These calculated values have been blurred a little, so none is exact

| formula | symmetry | system | method | remark | result |
|---|---|---|---|---|---|
| β-Ga$_2$O$_3$ | C2/m | v$_{\mathrm{Ga}}$–Ca$_{\mathrm{Ga}}$ pair | approximate HSE06 | Ca_Ga–v_Ga(0) can rearrange into a lower defect; Ca_Ga–v_Ga can rearrange into a lower defect; v_Ga can rearrange into a lower defect | binding energy E$_b$ (neutral defects, positive if bound) 2.27 eV |
| 2H-MoS$_2$ | - | v$_{\mathrm{Mo}}$ center | approximate HSE06 | - | charge-state transition level (−1/−2) referenced to the VBM 0.42 eV |
| α-Al$_2$O$_3$ | - | F$_{\mathrm{O}}$–F$_{\mathrm{O}}$ pair | approximate HSE06 | - | binding energy E$_b$ (F$_{\mathrm{O}}$ (q = +1) + F$_{\mathrm{O}}$ (q = +1) → (F$_{\mathrm{O}}$–F$_{\mathrm{O}}$) (q = +2), positive if bound) -0.93 eV |
| CaF2 | Fm-3m | interstitial F next to interstitial H | approximate HSE06 | - | charge-state transition level (+1/0) referenced to the VBM 0.12 eV |
| rutile SnO$_2$ | - | v$_{\mathrm{O}}$–F$_{\mathrm{O}}$ pair | approximate HSE06 | - | charge-state transition level (+3/+1) under the CBM 0.73 eV |
| wurtzite AlN | P63mc | O on N's site next to Sc on Al's site | approximate HSE06 | - | binding energy E$_b$ (p-type limit, E$_F$ = E$_v$, positive if bound) 0.49 eV |
| cubic GaAs | - | Zn$_{\mathrm{Ga}}$–As$_{\mathrm{Ga}}$ pair | approximate HSE06 | - | binding energy E$_b$ (As$_{\mathrm{Ga}}$ (q = 0) + Zn$_{\mathrm{Ga}}$ (q = -1) → (As$_{\mathrm{Ga}}$–Zn$_{\mathrm{Ga}}$) (q = -1), positive if bound) 0.26 eV |
| wurtzite GaN | - | v$_{\mathrm{Ga}}$–Mg$_{\mathrm{Ga}}$ pair | approximate HSE06 | Mg_Ga–v_Ga can rearrange into a lower defect | binding energy E$_b$ (Mg$_{\mathrm{Ga}}$ (q = -1) + v$_{\mathrm{Ga}}$ (q = -1) → (Mg$_{\mathrm{Ga}}$–v$_{\mathrm{Ga}}$) (q = -2), positive if bound) -0.31 eV |